Estimates, from a fitted model

Columns: ML-estimated band gap [eV]; ML-estimated atomic volume [Å³ per atom]; ML-estimated Debye temperature [kelvins]; ML-estimated hardness [GPa]
Cs2KNdBr6: 5.0, 40.6, 130, 0.457
Al1.8Mn0.2O3: 5.8, 9.34, 870, 15.4
Ba2ZnO2Cu2Se2: 2.2, 18.46, 250, 3.47
Li2In2SiO6: 4.6, 11.23, 480, 6.8
LiNiN: 0.9, 11.56, 430, 4.97
FeRhS3 (C2/m): 0.39, 16.34, 340, 3.78
CaSc2Se4: 1.8, 23.8, 280, 2.93
SrGa4Sb4Se (R3m): 0.71, 28.2, 230, 3.47
EuNO4 (I41/amd): 3.3, 12.55, 320, 3.06
K2PbBr4: 3.3, 35.4, 140, 0.261
Li2CdSiSe4: 2.8, 23.6, 230, 1.90
Ag1.2Na4.8GeSO8: 3.4, 13.24, 370, 2.67
MnFe4Bi5O15: 2.2, 13.25, 290, 4.49
Ba8Sr3B4W3O26: 3.7, 15.14, 300, 5.3
Br2Mo2Se: 1.6, 24.8, 160, 1.73
RuSi0.72Sn0.28: 0.21, 13.96, 430, 10.7